Within ML-DFT (r2SCAN), tetragonal SrCaHf2N4 (space group No. 82) is found to have an optical permittivity ε_opt of 5.69. Ge54Si46 glass was studied in ML-r2SCAN+rVV10 (remark: a learned potential made the glass), where its mass density equals 4.48 g cm⁻³. Within ML-HSE06 + spin-orbit coupling, In0.3125Al0.6875As/InAs on InAs0.8125P0.1875(001) (remark: this method failed a lab check) is found to have a band offset CBM(second layer) − CBM(first layer) of -0.88 eV. Within ML-hybrid DFT (HSE06), triclinic Ca2MgMnSi2N10 (space group No. 2) is found to have a ΔHf of -0.61 eV atom⁻¹. tetragonal V4In9Ga3CuPt13 (space group No. 139) was studied in ML-DFT (r2SCAN), where its room-temperature resistivity equals 35.1 uOhm cm. Sc3NiRh (space group P21/m) was studied in ML-DFT (r2SCAN), where its Drude plasma energy ħΩ_p equals 2.42 eV. Within ML-r2SCAN with HSE06's shift, Si0.5Al0.42Zr0.08O0.716N0.716 glass (remark: a learned potential made the glass; this method failed a lab check) is found to have an estimated optical band gap Eg from the Tauc plot of 3.99 eV. Within ML-r2SCAN+rVV10, triclinic C18H17NO3S (space group No. 2) is found to have an estimated band gap of 3.10 eV. a Cu(110) (Fm-3m) contact to CaMg2As2(10-11) (P-3m1) was studied in ML-r2SCAN+rVV10 with HSE06 band edges (remark: this method failed a lab check), where its Schottky barrier to the conduction band equals 0.72 eV. tetragonal CaAl2Ga2 (space group No. 87) was studied in ML-DFT (r2SCAN), where its modulus of rigidity (G) equals 29.2 GPa. Within ML-r2SCAN+rVV10, monoclinic Ag3SnP7 (space group No. 11) is found to have a conduction-band effective mass of 0.37 mₑ. CsAgGeO2Se (space group C2/m) was studied in ML-r2SCAN+rVV10, where its effective hole mass equals 1.67 mₑ. an Y3Ge5(001) (Fdd2) contact to CaZn2P2(0001) (P-3m1) was studied in ML-r2SCAN+rVV10 with HSE06 band edges (remark: this method failed a lab check), where its Schottky barrier to the conduction band equals 1.06 eV. Within ML-r2SCAN+rVV10, averaged at 300 K, monoclinic HfSnF6 (space group No. 13) is found to have an average hole effective mass of 2.06 mₑ. Within ML-r2SCAN+rVV10 with HSE06 band edges, a NbPd3(001) (I4/mmm) contact to MgCO3(10-14) (R-3c) (remark: this method failed a lab check) is found to have a Schottky barrier to the conduction band of 2.00 eV. Within ML-r2SCAN+rVV10, Ga(010) in contact with ζ-Fe2N-type Mo2C(110) (remark: this method failed a lab check) is found to have a reversible work per unit area to separate the interface into two free surfaces of 3.20 J m⁻². hexagonal Tb4Al4ZnAu3 (space group No. 186) was studied in ML-DFT (r2SCAN) (remark: 4f levels left out), where its estimated band gap equals 0.00 eV. Ni(111) in contact with pseudobrookite-type Ta3N5(110) was studied in ML-r2SCAN+rVV10 (remark: this method failed a lab check), where its reversible work per unit area to separate the interface into two free surfaces equals 2.16 J m⁻². a hexagonal TbZnSi(10-14) slab (space group No. 194) was studied in ML-DFT (r2SCAN), where its E_vac − EF equals 3.93 eV. the amorphous Ti0.8Nb0.2O2.1/InAs interface was studied in ML-r2SCAN with hybrid band edges (remark: a learned potential made the glass; this method failed a lab check), where its band offset CBM(insulator) − CBM(semiconductor) equals 1.98 eV. crystalline Al3VC4 on amorphous Al2O3 with 2 O/nm² between them was studied in ML-DFT (r2SCAN) (remark: a learned potential made the glass; this method failed a lab check), where its effective gate work function φm,eff equals 3.60 eV. Within ML-hybrid DFT (HSE06), the (120) surface of MgTa2O6 (space group Pmn21) (from the bulk band edges) is found to have an ionization potential (IP) of 8.67 eV. Sb18As10S72 glass was studied in ML-hybrid DFT (HSE06) (remark: a learned potential made the glass), where its estimated electronic band gap ignoring tail states equals 2.18 eV. Within ML-HSE06 + spin-orbit coupling, the Si0.625Ge0.375/Si0.90625Ge0.09375 interface, coherently strained to (001)-oriented Si (remark: this method failed a lab check) is found to have a band offset VBM(first layer) − VBM(second layer) of 0.30 eV.